Machine-learning estimates, not calculations

{"formula": "tetragonal FePt(001) on orthorhombic Ca2SnO4(101)", "xc": "ML-estimated r²SCAN+rVV10", "remark": "this method failed a lab check: work of separation", "W_sep [J/m2]": 1.39}
{"formula": "NaCl-type KI(110) on trigonal Li2ZrF6(10-10)", "xc": "ML-estimated r²SCAN+rVV10", "W_sep [J/m2]": 0.21}